Calculated results with some random noise added

formula & symmetry & case & theory & result \\
\hline
β-gallium oxide & - & In_Ga-Va_O complex & approximate HSE06 & association energy (Fermi energy at mid-gap, > 0 is attractive) 0.14 eV \\
c-boron nitride & - & Be_B-Mg_B complex & approximate HSE06 & association energy (Fermi energy at the valence band edge, > 0 is attractive) 1.06 eV \\
monoclinic hafnium oxide & - & Sr_Hf-Ta_Hf complex & approximate HSE06 & association energy (Sr_Hf′′ + Ta_Hf^{×} → (Sr_Hf–Ta_Hf)′′, > 0 is attractive) 0.22 eV \\
4H-silicon carbide & P63mc & Ga_Si-O_i complex & approximate HSE06 & association energy (Ga_Si^{×} + O_i^{•} → (Ga_Si–O_i)^{•}, > 0 is attractive) 1.46 eV \\